Surrogate-model predictions

MoS2 (P63/mmc), interstitial Ta atom with charge 0, bulk 2H / ML-predicted r2SCAN / migration energy: 1.55 eV
SiC, Co_C–V_C complex in charge state +1, 3C / ML-r2SCAN / activation energy for migration: 5.19 eV
WSe2 (P63/mmc), mobile interstitial Br, q = -1, bulk 2H / ML-predicted r2SCAN / rate-limiting migration barrier: 1.2 eV
zinc-blende ZnTe, mobile interstitial Zr [+1] / estimated r2SCAN / hopping barrier for long-range diffusion: 1.66 eV
ZnO (P63mc), interstitial N diffusion, wurtzite, charge +3 / surrogate r2SCAN / migration enthalpy: 1.38 eV
ZrO2, Hf interstitial, q = +2, tetragonal / surrogate r2SCAN / long-range migration barrier: 2.09 eV
HfO2, Br_int in the +3 charge state, polar orthorhombic / estimated r2SCAN / migration enthalpy: 1.67 eV
ZnSe (F-43m), S on Se moving with a neighbouring V_Se in charge state 0, zinc-blende / estimated r2SCAN / hopping barrier for long-range diffusion: 2.25 eV